According to an ML model of a dielectric-dependent hybrid with spin–orbit coupling, the NaTa₀.₅Sb₀.₅O₃/YLuO₃ heterojunction on a (001) LaInO₃ substrate (remark: this method failed a lab check) has an electron barrier from the first layer into the second of 2.51 eV.
At the ML-r2SCAN+rVV10 level, trigonal Cs₆Ba₂SrTe₆ (P3̄m1) shows an energy of formation of -1.56 eV per atom.